Approximate values from a learned model for known or invented materials:

Within ML-DFT-HSE06, Cs4Rb8Hg3As6 (P63/mmc) is found to have an estimated band gap of 0.99 eV.